Surrogate-model predictions

Task: estimate the ML-r2SCAN+rVV10 result for R-3m PdCoO2(01-12) on Fm-3m LaSb(100).
Answer: work of separation W_sep 1.8 J/m2

Task: estimate the ML-r2SCAN+rVV10 result for Cu (100)/YbIn (111).
Answer: work of separation W_sep 2.5 J/m2

Q: What does ML-r2SCAN+rVV10 give for CaSe (100)/SnO (001)?
A: The work of separation W_sep is 0.3 J/m2.

Q: What does ML-r2SCAN+rVV10 give for Cu3Au(111) on AlN(11−20) (wurtzite structure) (remark: this method failed its lab check)?
A: The work of separation W_sep is 1.6 J/m2.

Task: estimate the ML-r2SCAN+rVV10 result for YNi2 (110)/Pt2Ge (10-10).
Answer: work of separation W_sep 3.9 J/m2

Q: What does ML-r2SCAN+rVV10 give for Pm-3m NdZn(100) on P63/mmc Ru(10-11)?
A: The work of separation W_sep is 4 J/m2.

Task: estimate the ML-r2SCAN+rVV10 result for MnGa (001)/Nb2GaC (10-10).
Answer: work of separation W_sep 2.8 J/m2

Task: estimate the ML-r2SCAN+rVV10 result for CuRhO2 (10-14)/Rb2O (110).
Answer: work of separation W_sep 1.4 J/m2

Q: What does ML-r2SCAN+rVV10 give for P21/c As2S3(010) on R-3m GeSb2Te4(0001)?
A: The work of separation W_sep is 0.3 J/m2.

Task: estimate the ML-r2SCAN+rVV10 result for Ca3SnO (100)/NdBO3 (101).
Answer: work of separation W_sep 1.2 J/m2

Q: What does ML-r2SCAN+rVV10 give for Ru (0001) on top of β-gallia-type Ga2O3 (010) (remark: this method failed a lab check: a work of adhesion's change between two substrates)?
A: The work of separation W_sep is 2.3 J/m2.

Task: estimate the ML-r2SCAN+rVV10 result for Co2Si (100)/RbAlF4 (111) (remark: this method failed a lab check: work of separation).
Answer: work of separation W_sep 0.8 J/m2

Task: estimate the ML-r2SCAN+rVV10 result for NiAl(110) on N-ended Ti3AlN(001) (antiperovskite structure) (remark: this method has passed no lab check, and failed one on pairs that react).
Answer: work of separation W_sep 2.7 J/m2

Task: estimate the ML-r2SCAN+rVV10 result for ZrRh3 (111)/RhSi (111).
Answer: work of separation W_sep 4.1 J/m2

Q: What does ML-r2SCAN+rVV10 give for TiN (100)/YPd3 (110)?
A: The work of separation W_sep is 2.4 J/m2.

Q: What does ML-r2SCAN+rVV10 give for Nb2Se (100)/MoC (10-10)?
A: The work of separation W_sep is 2.8 J/m2.

Task: estimate the ML-r2SCAN+rVV10 result for P-3m1 ZrTe2(0001) on Pm-3m TiIr3(111).
Answer: work of separation W_sep 1.4 J/m2

Q: What does ML-r2SCAN+rVV10 give for LiC (011)/CaSO4 (010)?
A: The work of separation W_sep is 0.5 J/m2.

Q: What does ML-r2SCAN+rVV10 give for P63/mmc Ru(0001) on R-3m KErS2(10-11) (remark: this method failed a lab check: work of separation)?
A: The work of separation W_sep is 1.3 J/m2.

Task: estimate the ML-r2SCAN+rVV10 result for Fm-3m Rh(100) on P63/mcm Zr5Si3(0001).
Answer: work of separation W_sep 5.1 J/m2

Q: What does ML-r2SCAN+rVV10 give for I4/mcm Zr2Si(101) on Im-3m Mo(100)?
A: The work of separation W_sep is 4.7 J/m2.

Task: estimate the ML-r2SCAN+rVV10 result for CdO (100)/Cu3PSe4 (010).
Answer: work of separation W_sep 0.6 J/m2

Task: estimate the ML-r2SCAN+rVV10 result for HfS2 (0001)/Rb2TeCl6 (111).
Answer: work of separation W_sep 0.2 J/m2

Task: estimate the ML-r2SCAN+rVV10 result for ScPt3 (100)/Mo3Ge (100).
Answer: work of separation W_sep 4.1 J/m2

Q: What does ML-r2SCAN+rVV10 give for Pm-3n Nb3Pt(110) on P21212 Pd7Se4(010)?
A: The work of separation W_sep is 4.4 J/m2.

Task: estimate the ML-r2SCAN+rVV10 result for Fm-3m Ag(110) on P21/c NdSe2(100) (remark: this method failed a lab check: work of separation).
Answer: work of separation W_sep 1 J/m2

Task: estimate the ML-r2SCAN+rVV10 result for Al (111) on top of W5Si3 (101) (remark: this method has passed no lab check, and failed one on pairs that react).
Answer: work of separation W_sep 3.3 J/m2

Q: What does ML-r2SCAN+rVV10 give for Zr3Si (100)/Ag2ZnSnS4 (001) (remark: this method failed a lab check: work of separation)?
A: The work of separation W_sep is 2.9 J/m2.

Task: estimate the ML-r2SCAN+rVV10 result for Ti3AlC2 (0001)/Ta5N6 (0001).
Answer: work of separation W_sep 2.6 J/m2

Task: estimate the ML-r2SCAN+rVV10 result for Ti8C5 (01-12)/ScSb (100).
Answer: work of separation W_sep 2.3 J/m2

Q: What does ML-r2SCAN+rVV10 give for I41/a HfGeO4(001) on Fm-3m MgO(100)?
A: The work of separation W_sep is 0.5 J/m2.

Q: What does ML-r2SCAN+rVV10 give for MgSiN2 (010)/YTaO4 (001)?
A: The work of separation W_sep is 2.8 J/m2.